# Surrogate-model predictions for known or invented materials (not calculations)

ML-r²SCAN predicts that YRh4Ir6 (I-42m, No. 121) has a CIELAB lightness L* of 87.5. ML-r²SCAN gives Ni3Ir5Pd2Se4O8 (I-4m2, No. 119) a CIELAB lightness L* of 68.5. ML-r²SCAN predicts that Sc3IrAg2 (Cmmm, No. 65) has a CIELAB lightness L* of 70.5. ML-r²SCAN predicts that low-temperature Mn4Al11 has a CIELAB lightness L* of 77.4. ML-r²SCAN predicts that Ni4CuAu5 (P4/mmm, No. 123) has a CIELAB lightness L* of 82.0. ML-r²SCAN gives La4Te3Au (Pmm2, No. 25) a CIELAB lightness L* of 54.2. ML-r2SCAN+rVV10 predicts that La4InAsSn2 (P2/m, No. 10) has a CIELAB lightness L* of 70.9. ML-r²SCAN gives Zr6Sc6CoCu2Ru (I4/mmm) a CIELAB lightness L* of 78.5. ML-r²SCAN gives WVGeC (P-3m1, No. 164) a CIELAB lightness L* of 76.6. ML-r²SCAN predicts that Sr2Co4GaSi3 (P-4m2) has a CIELAB lightness L* of 76.9. ML-r²SCAN predicts that La2Pd3Zn4Ge (P-4m2, No. 115) has a CIELAB lightness L* of 80.9. ML-r²SCAN predicts that Gd3FeO (Pm-3m, No. 221) has a CIELAB lightness L* of 76.4. ML-r²SCAN gives Sr3Ba (P4/mmm) a CIELAB lightness L* of 85.6. ML-r²SCAN predicts that Al5Ga5CuBPt8 (P4/mmm, No. 123) has a CIELAB lightness L* of 78.0. ML-r²SCAN gives GdMgAg4 (F-43m, No. 216) a CIELAB lightness L* of 84.0. ML-r²SCAN gives Th2Fe3CuP4 (I4/mmm, No. 139) a CIELAB lightness L* of 74.1. ML-r²SCAN gives Zr3Al3C (Fd-3m, No. 227) a CIELAB lightness L* of 74.7. ML-r²SCAN gives Ni5SiB (P4/mmm, No. 123) a CIELAB lightness L* of 82.0. ML-r²SCAN predicts that Y2CoPdZn4 (Amm2, No. 38) has a CIELAB lightness L* of 80.2. ML-r²SCAN predicts that Fe5Y2Ge (I4/mmm, No. 139) has a CIELAB lightness L* of 78.7. ML-r²SCAN gives HfMnGaSn (Pmmm, No. 47) a CIELAB lightness L* of 77.9. ML-r²SCAN predicts that SrIr6In6 (P4_132, No. 213) has a CIELAB lightness L* of 77.5. ML-r²SCAN gives Sc2SiAg (Fm-3m) a CIELAB lightness L* of 73.8. ML-r²SCAN predicts that FeC4 (I4, No. 79) has a CIELAB lightness L* of 68.6. ML-r²SCAN predicts that SrCoPtGa2 (I-4m2, No. 119) has a CIELAB lightness L* of 80.0. ML-r²SCAN predicts that Mo4GeZnC2 (P-6m2, No. 187) has a CIELAB lightness L* of 77.2. ML-r²SCAN predicts that Lu3Ru2Sn (P4/mmm) has a CIELAB lightness L* of 76.8. ML-r²SCAN predicts that Sc2CoIr (P4/mmm) has a CIELAB lightness L* of 73.6. ML-r²SCAN predicts that BaSr9Ga2Ag4 (Cmcm) has a CIELAB lightness L* of 79.6. ML-r²SCAN predicts that TaNi2Pt5Rh4 (Pm-3m, No. 221) has a CIELAB lightness L* of 85.5. ML-r²SCAN predicts that MgCoPtAs (F-43m, No. 216) has a CIELAB lightness L* of 76.8. ML-r²SCAN gives Ag2Zn2Au (P4/mbm) a CIELAB lightness L* of 87.9.